Surrogate-model predictions

Q: What does ML-predicted r2SCAN+rVV10 give for the Fe4N(110)/ErMg(100) interface?
A: The work of separation is 3.12 J/m².

Task: estimate the ML-predicted r2SCAN+rVV10 result for Fm-3m Ir(110) on Cmcm V2B3(010).
Answer: work of separation 5.66 J/m²

Task: estimate the ML-predicted r2SCAN+rVV10 result for P4mm PbTiO3(100) on F-43m ZnS(110).
Answer: work of separation 0.72 J/m²

Q: What does ML-predicted r2SCAN+rVV10 give for I4/mmm In(110) on P4/mmm TiAl(101)?
A: The work of separation is 2.04 J/m².

Task: estimate the ML-predicted r2SCAN+rVV10 result for the Cd(0001)/Nb3B2(100) interface.
Answer: work of separation 2.31 J/m²

Task: estimate the ML-predicted r2SCAN+rVV10 result for the PdCoO2(01−12)/Y(0001) interface (remark: this method has passed no lab check, and failed one on pairs that react).
Answer: work of separation 3.94 J/m²

Task: estimate the ML-predicted r2SCAN+rVV10 result for Pnma PtGe(001) on P63/mmc Zn(0001).
Answer: work of separation 1.66 J/m²

Q: What does ML-predicted r2SCAN+rVV10 give for P6/mmm HfB2(10-11) on F-43m GaN(100) (remark: this method failed a lab check: work of separation)?
A: The work of separation is 4.72 J/m².

Task: estimate the ML-predicted r2SCAN+rVV10 result for the Ti5Si3(10-10)/fcc Co(110) interface.
Answer: work of separation 4.74 J/m²

Task: estimate the ML-predicted r2SCAN+rVV10 result for the RhSi(100)/Er(10-11) interface.
Answer: work of separation 3.6 J/m²

Q: What does ML-predicted r2SCAN+rVV10 give for the CoPt(100)/Sr4P2O(001) interface (remark: this method failed a lab check: work of separation)?
A: The work of separation is 1.88 J/m².

Task: estimate the ML-predicted r2SCAN+rVV10 result for the Ti2N(101)/Ga(010) interface (remark: this method has passed no lab check, and failed one on pairs that react).
Answer: work of separation 2.64 J/m²

Q: What does ML-predicted r2SCAN+rVV10 give for the TaN(10-10) (P-6m2)/LaNi2(110) interface?
A: The work of separation is 2.81 J/m².

Task: estimate the ML-predicted r2SCAN+rVV10 result for the PtSb(10-11)/Pt(110) interface.
Answer: work of separation 3.32 J/m²

Task: estimate the ML-predicted r2SCAN+rVV10 result for Fm-3m PbF2(110) on I-42d CdGeAs2(110).
Answer: work of separation 0.66 J/m²

Task: estimate the ML-predicted r2SCAN+rVV10 result for Ibam SiS2(110) on Cmcm InVO4(011).
Answer: work of separation 0.23 J/m²

Task: estimate the ML-predicted r2SCAN+rVV10 result for the InAs(111)A/hexagonal BN(0001) interface.
Answer: work of separation 0.35 J/m²

Q: What does ML-predicted r2SCAN+rVV10 give for the YNi2(100)/tetragonal YSi2(001) interface?
A: The work of separation is 3.41 J/m².

Task: estimate the ML-predicted r2SCAN+rVV10 result for P63/mmc NbSe2(0001) on Fm-3m Ag(111).
Answer: work of separation 1.21 J/m²

Task: estimate the ML-predicted r2SCAN+rVV10 result for the Au(110)/TiTc(110) interface.
Answer: work of separation 3.33 J/m²

Task: estimate the ML-predicted r2SCAN+rVV10 result for the V8N(100)/Ni3Sn4(001) interface.
Answer: work of separation 3.9 J/m²

Task: estimate the ML-predicted r2SCAN+rVV10 result for the Au(111)/ZnF2(101) interface (remark: this method failed a lab check: work of separation).
Answer: work of separation 0.48 J/m²

Q: What does ML-predicted r2SCAN+rVV10 give for the β-silicon nitride-type Si3N4(10−10)/Ca(111) interface (remark: this method failed its lab check)?
A: The work of separation is 1.9 J/m².

Q: What does ML-predicted r2SCAN+rVV10 give for the LaYO3(100)/SrN6(011) interface?
A: The work of separation is 1.08 J/m².

Q: What does ML-predicted r2SCAN+rVV10 give for the NiGe(111)/Al(111) interface (remark: this method has passed no lab check, and failed one on pairs that react)?
A: The work of separation is 2.08 J/m².

Q: What does ML-predicted r2SCAN+rVV10 give for Pm-3m TiRu(110) on Fd-3m Pd13Te3(100)?
A: The work of separation is 4.04 J/m².

Q: What does ML-predicted r2SCAN+rVV10 give for the PrScO3(001)/Ga2AsP(112) [zincblende (110)] interface?
A: The work of separation is 1.38 J/m².

Task: estimate the ML-predicted r2SCAN+rVV10 result for the Ni3Sn4(001)/BaTe2(101) interface (remark: this method failed a lab check: work of separation).
Answer: work of separation 1.04 J/m²

Task: estimate the ML-predicted r2SCAN+rVV10 result for the ZrIr3(100)/LuS(100) interface.
Answer: work of separation 3.62 J/m²

Task: estimate the ML-predicted r2SCAN+rVV10 result for the TaN(11-20) (P-6m2)/LaPd3(111) interface.
Answer: work of separation 3.42 J/m²

Task: estimate the ML-predicted r2SCAN+rVV10 result for the Mo5Ge3(110)/NdTe(100) interface.
Answer: work of separation 1.83 J/m²

Q: What does ML-predicted r2SCAN+rVV10 give for P-421c Pd4Se(110) on Fm-3m NbC(100)?
A: The work of separation is 2.96 J/m².